* Ge4S3Te in P-1, neutral tellurium vacancy, Te-rich limit: ML-r2SCAN+rVV10 defect formation energy 1.81 eV
* Br2Cl3Mo in P-1: ML-r2SCAN+U energy of formation -0.79 eV per atom